Surrogate-model predictions

## BaZrO3(100)/cubic CdSe(110)
ML-predicted r2SCAN+rVV10 results
ideal work of separation (W_sep): 0.66 J m⁻²

## AuZn(110)/β-MoTe2(001)
ML-predicted r2SCAN+rVV10 results
ideal work of separation (W_sep): 0.65 J m⁻²